| Compound | Space group | Method | Interband imaginary permittivity ε″ at 5 eV |
|---|---|---|---|
| BaScRh$_{3}$ | Cmcm, No. 63 | ML-r2SCAN meta-GGA | 6.7 |